# Predictions of a model fitted to DFT

formula  space group  method  DOS(EF) (with SOC) [per eV per atom]
TiNbBi2  P4mm  ML-r2SCAN  0.470
SiTaIr2  Pmm2  ML-r2SCAN  0.428
Y4Zr2Sn3N3  C2/c  ML-r2SCAN  0.310
La3SnTi  Cmmm  ML-r2SCAN  0.78
ZnCu2Si9Pt4  Pmc2_1  ML-r2SCAN  0.175
Ca6Al7Ni9SnMo6  C2/m  ML-r2SCAN  0.588
Ba3Pd2O9  Cmcm  ML-r2SCAN  0.475
LaGeCdO6  P-31c  ML-r2SCAN  0.535